ML-hybrid DFT (HSE06) predicts that Cl3 Li2 Na1 (Pbcn, orthorhombic) has an optical dielectric constant of 2.46.
ML-r2SCAN with hybrid band edges gives amorphous LaNbO4 on Si (remark: a learned potential made the glass; this method failed a lab check) a conduction-edge offset (LaNbO₄ relative to Si) of 1.05 eV.